Machine-learning estimates, not calculations

Task: estimate the surrogate r²SCAN+rVV10 result for a film of Ta₅B₆(010) [Cmmm] on MoS₂(0001) [P6₃/mmc] (remark: this method failed a lab check: work of separation).
Answer: W_sep 0.5 J m⁻²

Task: estimate the surrogate r²SCAN+rVV10 result for Cmmm Ta5B6(111) on P63mc BeO(10-10) (remark: this method failed a lab check: work of separation).
Answer: W_sep 1.5 J m⁻²

Task: estimate the surrogate r²SCAN+rVV10 result for a film of ScSb(100) [Fm-3m] on AuZn(110) [Pm-3m].
Answer: W_sep 1.3 J m⁻²

Q: What does surrogate r²SCAN+rVV10 give for a film of Cr₃C(010) [Pnma] on CdBr₂(0001) [P6₃mc] [4H polytype] (remark: this method failed a lab check: work of separation)?
A: The W_sep is 0.7 J m⁻².